RuPt₂O₆ [P2₁/c] | ML-r2SCAN meta-GGA (remark: without LO-TO splitting) | highest Γ-point phonon frequency: 708 cm⁻¹
Sn₂MgBaSe₆ [P6̄2m], Vac_Mg⁰ defect, in the magnesium-rich limit | ML-r2SCAN meta-GGA | formation energy E_f: 4.61 eV
Ag₂BaTe₂ [Pnma] | ML-r2SCAN+rVV10 | estimated band-gap energy: 1.11 eV
K₃Rb₃Se₂S₄ [P6̄2m] | ML-r2SCAN+rVV10 | conduction-band effective mass: 0.45 mₑ
Ca-ended CaSnO₃(010) (orthorhombic perovskite structure)–Pb(001) interface | ML-r2SCAN+rVV10 with HSE06 band edges | n-SBH: 0.77 eV
PtCoLa₂ [P4/mmm] | ML-r2SCAN meta-GGA | estimated band-gap energy: 0.00 eV
C₄H₈N₂O₆U [C2/c] | ML-r2SCAN+rVV10 | conduction-band effective mass: 41 mₑ
cubic CeO₂(111) with a tetragonal Ti₂N(110) overlayer | ML-r2SCAN+rVV10 (remark: this method failed a lab check) | interfacial work of separation: 3.49 J/m²
FeK₆S₄(112̄0) surface [P6₃mc], from the bulk band edges | ML-HSE06 hybrid DFT | ionisation energy: 2.51 eV
Au₄RhGa₃Sr₅ [P4/m] | ML-r2SCAN meta-GGA | ρ(300 K): 67 μΩ-cm
CoNiBaF₆ [P3̄1c] | ML-r2SCAN+U (remark: without LO-TO splitting) | highest Γ-point phonon frequency: 474 cm⁻¹
AlAuZn₂Te₄(102) surface [I4̄2m] | ML-r2SCAN meta-GGA | surface energy γ: 0.28 J/m²
Ag₄Co₂Ga₄Al₃Ca₂ [Pm] | ML-r2SCAN meta-GGA | rigidity modulus: 37.6 GPa
amorphous 35.1Na₂O·39.2WO₃·25.7GeO₂ | ML-r2SCAN+rVV10 (remark: a learned potential made the glass) | density ρ: 4.47 g/cc
GaGeO₆C [P3] | ML-r2SCAN+rVV10 | hole effective mass: 11.0 mₑ
Ir₄SiP(001) surface [P4/mmm] | ML-r2SCAN meta-GGA | WF: 5.30 eV